Estimates only: a machine-learned model predicted what each named method would give, and no value below is a calculation or measurement. Some random noise has been added.

What does ML-r2SCAN give for the interface segregation energy (lowest-energy interface site minus semiconductor bulk site) of an interface between V4As3 and Si(111) containing B occupying one Si site (remark: an idealized interface)? about -0.97 eV.
Property: impurity-modified work of separation; system: the In(101)/B-ended MgB2(0001) (aluminium diboride structure) interface with Mn at 1.12 monolayer coverage (remark: not checked against measurements); ML-r2SCAN value: 2.6 J/m².
For PtGa2 on SiGe(110) with the P-on-Si substitution at the interface (remark: an idealized interface), we find the ML-r2SCAN segregation energy per atom (most stable interface position minus a position inside the semiconductor) to be -0.5 eV.
For the CoSi (FeSi type)/Si(110) heterointerface hosting interstitial Pt (remark: an idealized interface), ML-r2SCAN gives the segregation energy (dopant energy at the best interface site minus that inside the semiconductor) as -2.6 eV.
Estimated binding energy (cost of moving the two defects far apart, all species neutral) for Mg occupying one In site immediately neighbouring Sn occupying one In site in In0.5Ga0.5As, with In and Ga in alternate (001) planes (the real alloy is mostly random) (ML-HSE06): 1.2 eV.
Evaluating the solute segregation energy (energy with the dopant at its preferred interface site less that with it in the semiconductor) for the TiSi2 (C54)/Ge(001) interface with C substituting for Ge (remark: an idealized interface) with ML-r2SCAN gives about -1.51 eV.
Entry for the Br-on-O substitution with F at a site normally held by O as its nearest neighbour in α-Al2O3: ML-HSE06 complex binding energy (sum of the two neutral formation energies minus that of the neutral pair) = -0.5 eV.
ML-r2SCAN best-site segregation energy for the Te_Si substitutional defect at the buried interface of Na-covered SiGe(001) (remark: an idealized interface): -1.53 eV.
System: the W(110)/rhombohedral trifluoride-type AlF3(01-12) interface after the addition of 2/3 ML of F (remark: this method failed a lab check: a work of adhesion's change between two substrates); functional: ML-r2SCAN+rVV10; film-substrate work of separation (including relaxation, with the impurity remaining on the surface where it is more stable): 0.9 J/m2.
